# Properties predicted by machine learning for materials that may not exist (not simulated directly)

According to ML-r2SCAN, BO4SrTl (Pnma, #62) has a pressure derivative of the band gap of 33 meV/GPa.

According to ML-r2SCAN, FFeO7ReTa (R3m, #160) has a pressure derivative of the band gap of 7 meV/GPa.

At the ML-r2SCAN level, N3ScY2 (P-3m1, #164) shows a pressure derivative of the band gap of -10 meV/GPa.

According to ML-r2SCAN+U, B3O9Sr3V (R-3, #148) has a pressure derivative of the band gap of -2 meV/GPa.

According to ML-r2SCAN+rVV10, CdGe8H10N2Na2 (C2/c, #15) has a pressure derivative of the band gap of -44 meV/GPa.

At the ML-r2SCAN level, BaMoO6Se (P21/c, #14) shows a pressure derivative of the band gap of -12 meV/GPa.

According to ML-r2SCAN+rVV10, In7GaSb8 (F-43m) has a pressure derivative of the band gap of 113 meV/GPa.

At the ML-r2SCAN+rVV10 level, C6Ga4S18 (C2, #5) shows a pressure derivative of the band gap of -114 meV/GPa.

At the ML-r2SCAN level, Nb3O13RhSi2 (P321, #150) shows a pressure derivative of the band gap of 13 meV/GPa.

At the ML-r2SCAN level, Cl6OsTl (R-3, #148) shows a pressure derivative of the band gap of -70 meV/GPa.

At the ML-r2SCAN level, monoclinic lanthanum oxyorthosilicate shows a pressure derivative of the band gap of 19 meV/GPa.

According to ML-r2SCAN, C13H9Cl2NO3S (P-1) has a pressure derivative of the band gap of -98 meV/GPa.

At the ML-r2SCAN+U level, F6HgV (Cm, #8) shows a pressure derivative of the band gap of -31 meV/GPa.

At the ML-r2SCAN level, AsMgPSi (I212121, #24) shows a pressure derivative of the band gap of -35 meV/GPa.

According to ML-r2SCAN+rVV10, AgCuO5STl (P21/m, #11) has a pressure derivative of the band gap of -10 meV/GPa.

According to ML-r2SCAN+rVV10, Br12CaP2 (P-4m2, #115) has a pressure derivative of the band gap of -91 meV/GPa.

At the ML-r2SCAN+U level, V2SbO6 (P42nm) shows a pressure derivative of the band gap of -7 meV/GPa.

According to ML-r2SCAN, Ba35MgO36 (P3m1, #156) has a pressure derivative of the band gap of -21 meV/GPa.

At the ML-r2SCAN+rVV10 level, Ba2CrGaTe5 (Cmc21, #36) shows a pressure derivative of the band gap of -4 meV/GPa.

At the ML-r2SCAN level, Cu2GeMnS2Se2 (Pmn21, #31) shows a pressure derivative of the band gap of 42 meV/GPa.

At the ML-r2SCAN+rVV10 level, C12H10Na2N4O10 (P21/m) shows a pressure derivative of the band gap of -50 meV/GPa.

According to ML-r2SCAN, CaO3Tc (Imma, #74) has a pressure derivative of the band gap of -1 meV/GPa.

According to ML-r2SCAN+rVV10, C14H14Cu2Br2N4 (P-1, #2) has a pressure derivative of the band gap of -21 meV/GPa.

At the ML-r2SCAN level, PrS4Se2Y3 (Immm, #71) (remark: 4f levels left out) shows a pressure derivative of the band gap of -37 meV/GPa.